Estimated by a model fitted to DFT

{"formula": "2H-MoS2", "sg": "P63/mmc", "case": "Nb on Mo's site next to interstitial F", "xc": "ML-DFT-HSE06", "pairing energy for neutral defects (energy cost of separating the pair) [eV]": 0.02}
{"formula": "baddeleyite-type HfO2", "case": "complex formed by F replacing O and Ag replacing Hf", "xc": "ML-predicted DFT-HSE06", "remark": "shallow levels aren't counted", "Ec − ε(−2/−1) [eV]": 3.9}